# Machine-learning estimates for known or invented materials

ML-HSE06 hybrid DFT gives BeAt<sub>2</sub>O<sub>6</sub> (space group P2<sub>1</sub>) an estimated E<sub>gap</sub> of 4.09 eV.
ML-HSEsol predicts that InBiTl<sub>2</sub>S<sub>4</sub> (space group R-3m) has an estimated E<sub>gap</sub> of 0.84 eV.
ML-HSE06 hybrid DFT gives Hg<sub>6</sub>Ag<sub>2</sub>Ba<sub>9</sub>Ge<sub>2</sub>F<sub>40</sub> (space group P1) an estimated E<sub>gap</sub> of 3.10 eV.
ML-HSE06 hybrid DFT predicts that Mn<sub>2</sub>La<sub>2</sub>BaO<sub>7</sub> (space group I4/mmm) has an estimated E<sub>gap</sub> of 0.00 eV.
ML-HSE06 hybrid DFT predicts that In<sub>2</sub>Co<sub>4</sub>S<sub>5</sub> (space group R-3m) has an estimated E<sub>gap</sub> of 0.00 eV.
ML-HSE06 hybrid DFT predicts that BaTaSbO6 (space group P312) has an estimated E<sub>gap</sub> of 4.55 eV.
ML-HSE06 hybrid DFT gives WZn<sub>3</sub>N<sub>4</sub> (space group P-43m) an estimated E<sub>gap</sub> of 3.43 eV.
ML-HSE06 hybrid DFT gives BaAl4GeTe8 (space group C2) an estimated E<sub>gap</sub> of 2.17 eV.
ML-HSE06 hybrid DFT gives RhMnCoO<sub>4</sub> (space group P4<sub>1</sub>22) an estimated E<sub>gap</sub> of 1.83 eV.
ML-HSE06 hybrid DFT predicts that Ga<sub>2</sub>Zn<sub>7</sub>S<sub>10</sub> (space group F-43m) has an estimated E<sub>gap</sub> of 2.71 eV.
ML-HSE06 hybrid DFT predicts that ScBiO<sub>4</sub> (space group P-31m) has an estimated E<sub>gap</sub> of 2.29 eV.
ML-G0W0 with spin-orbit coupling gives C<sub>6</sub>H<sub>13</sub>N<sub>3</sub>O<sub>2</sub>S (space group P-1) an estimated E<sub>gap</sub> of 6.23 eV.
ML-HSE06 hybrid DFT gives ZnBi<sub>4</sub>P<sub>2</sub>Au (space group P-4b2) an estimated E<sub>gap</sub> of 0.00 eV.
ML-HSE06 hybrid DFT gives BaMgNiF6 (space group P-31c) an estimated E<sub>gap</sub> of 6.67 eV.
ML-HSE06 with spin-orbit coupling gives Cu<sub>3</sub>Ba<sub>2</sub>O<sub>6</sub> (space group I-4m2) an estimated E<sub>gap</sub> of 1.56 eV.
ML-G0W0 with spin-orbit coupling predicts that Ca<sub>2</sub>BaH<sub>5</sub>F (space group P2<sub>1</sub>/c) has an estimated E<sub>gap</sub> of 4.73 eV.
ML-HSE06 hybrid DFT gives C<sub>6</sub>H<sub>18</sub>B<sub>10</sub>O<sub>2</sub> (space group P-1) an estimated E<sub>gap</sub> of 6.15 eV.
ML-HSE06 hybrid DFT predicts that Dy5Si3B (space group P63/mcm) (remark: 4f levels left out) has an estimated E<sub>gap</sub> of 0.00 eV.
ML-HSE06 hybrid DFT gives PtCd<sub>2</sub>K<sub>3</sub>O<sub>6</sub> (space group C2/m) an estimated E<sub>gap</sub> of 0.06 eV.
ML-HSE06 hybrid DFT gives In<sub>3</sub>BrF<sub>2</sub> (space group P4/nmm) an estimated E<sub>gap</sub> of 1.00 eV.
ML-DD-r2SCANH with spin-orbit coupling predicts that Mg(IO3)2 (space group P3) has an estimated E<sub>gap</sub> of 6.00 eV.
ML-HSE06 hybrid DFT gives Ga<sub>2</sub>Tl<sub>2</sub>Sb<sub>2</sub>O<sub>7</sub> (space group P-3m1) an estimated E<sub>gap</sub> of 4.01 eV.
ML-HSE06 hybrid DFT predicts that Ga3Si2S7 (space group P-6) has an estimated E<sub>gap</sub> of 2.63 eV.
ML-HSE06 hybrid DFT gives BaDy2S4 (space group Pnma) (remark: 4f levels left out) an estimated E<sub>gap</sub> of 2.62 eV.